Machine-learning estimates, not calculations

## theta-Al2O3 (space group C2/m), complex of substitutional fluorine on the oxygen sublattice and interstitial copper
ML-predicted HSE06 results
remark: shallow levels aren't counted
transition level above valence band (0/-2): 6.47 eV

## α-quartz SiO2 (space group P3221), extra Cu atom between lattice sites adjacent to an extra K atom between lattice sites
ML-estimated HSE06 results
remark: shallow levels aren't counted
transition level above valence band (+2/0): 4.43 eV

## monoclinic HfO2 (space group P21/c), Cu_i defect adjacent to the Mn-on-Hf substitution
ML-estimated HSE06 results
remark: shallow levels aren't counted
ε(0/-1) above the valence band maximum: 3.12 eV